ML-r2SCAN meta-GGA predicts that intermetallic WRe₂Co (space group Cmcm, #63) has a magnetic moment per atom of 0.00 μ_B/atom. ML-r²SCAN+rVV10 gives intermetallic SrZr₄La₈ (space group Amm2, #38) a mean sound velocity vm of 1.9 km/s. ML-r²SCAN+rVV10 shifted to the HSE06 gap predicts that cesium mercury antimonide (Cs₄HgSb₂) (space group R3̄m, #166) has a photon energy hν at the 10 per micron onset of direct absorption of 2.2 eV. ML-r²SCAN+U+rVV10 predicts that potassium francium manganese chloride (K₃FrMnCl₆) (space group R3̄c, #167) (calculated at 300 K) has a phononic part of the thermal conductivity of 0.7 W m-1 K-1. ML-r²SCAN+U+rVV10 shifted to the HSE06 gap predicts that cesium tin fluoride (Cs₃SnF₇) (space group P2₁/c, #14) has a birefringence Δn at long wavelengths of 0.004. ML-r2SCAN meta-GGA gives intermetallic Mn₂Zn₄Ga (space group I4/m, #87) a V/N of 14 Å^3/atom. ML-r²SCAN+U predicts that chromium aluminum oxide (CrAlO₃) (space group Pnma, #62) has a ΘD from the first moment of the phonon DOS of 887 K. ML-r2SCAN meta-GGA predicts that intermetallic Sr₅CaHf₆ (space group Amm2, #38) has a reflectance at 550 nm of 51 %.